Estimated by a model fitted to DFT

NaBr(100) (Fm-3m)/SrHfO3(101) (Pnma) junction by estimated r2SCAN+rVV10 → work of separation 1 J/m²
HoS(100) (Fm-3m)/SrRuO3(100) (Pnma) junction by estimated r2SCAN+rVV10 → work of separation 2.47 J/m²